Estimated by a model fitted to DFT

Task: estimate the estimated HSE06 result for aluminum at an indium site paired with a copper interstitial in zinc-blende InP.
Answer: association energy for Al_In(0) + Cu_i(+1) → Al_In–Cu_i(+1) 0.06 eV

Task: estimate the ML-estimated HSE06 result for a complex of Bi in place of one Ge atom and Ti substituting for Ge in germanium.
Answer: binding energy of the neutral pair 0.14 eV

Task: estimate the ML-estimated HSE06 result for the Cd_Ga-Ga_Zn complex in InGaZnO4 (P2/m) (an ordered alloy).
Answer: energy released by the reaction Cd_Ga(-1) + Ga_Zn(+1) → Cd_Ga–Ga_Zn(0) 0.46 eV

Task: estimate the ML-HSE06 result for the W_Hf-O_i pair in polar orthorhombic HfO2 (Pca21) (remark: shallow levels aren't counted).
Answer: thermodynamic charge transition level (-2/-3) from the valence band 4.98 eV

Task: estimate the estimated HSE06 result for the Ca_Be-Ni_i pair in wurtzite BeO (remark: shallow levels aren't counted).
Answer: +1/0 level relative to the VBM 4.77 eV

Q: What does surrogate HSE06 give for interstitial Re, q = +2 in TiO2 (P42/mnm) (rutile)?
A: The rate-limiting migration barrier is 1.94 eV.

Task: estimate the ML-r2SCAN result for diffusing S interstitials, q = -2 in Y2O3 (Ia-3) (bixbyite).
Answer: kinetic barrier to long-range diffusion 1.73 eV

Task: estimate the surrogate HSE06 result for the Be_Al-Y_Al complex in α-Al2O3 (remark: shallow levels aren't counted).
Answer: charge transition level (+1/0) below the conduction band minimum 7.1 eV

Task: estimate the surrogate r2SCAN result for Ge_Au + V_Au complex in fcc Au.
Answer: migration barrier 0.29 eV

Task: estimate the ML-HSE06 result for the Cl-on-N substitution immediately neighbouring one Ag atom in place of a host Al atom in wurtzite AlN.
Answer: reaction energy gain for Ag_Al(-2) + Cl_N(0) → Ag_Al–Cl_N(-2) 1.32 eV

Task: estimate the ML-estimated HSE06 result for Mg on the Zn sublattice and one Ga atom in place of a host Te atom on neighbouring sites in zinc-blende ZnTe.
Answer: energy released by the reaction Ga_Te(0) + Mg_Zn(0) → Ga_Te–Mg_Zn(0) 0.31 eV

Q: What does ML-estimated HSE06 give for a complex of La substituting for Zr and interstitial Cl in monoclinic ZrO2 (remark: shallow levels aren't counted)?
A: The transition level for 0/-1 relative to the VBM is 2.56 eV.

Task: estimate the ML-predicted HSE06 result for the Nb_Zn-Co_i pair in zinc-blende ZnSe.
Answer: energy released by the reaction Nb_Zn(+1) + Co_i(+1) → Nb_Zn–Co_i(+2) -0.23 eV

Q: What does ML-predicted HSE06 give for Au on interstitial sites, q = +1 in LiTaO3 (R3c) (rhombohedral)?
A: The long-range migration barrier is 1.61 eV.

Q: What does surrogate r2SCAN give for O_C with a neighbouring V_C with charge +1 in 4H-SiC?
A: The kinetic barrier to long-range diffusion is 3.68 eV.

Task: estimate the ML-HSE06 result for a nearest-neighbor pair of an extra, interstitial Cl atom and a C_In substitution in cubic In2O3 (remark: shallow levels aren't counted).
Answer: transition level above valence band (+3/+2) 0.11 eV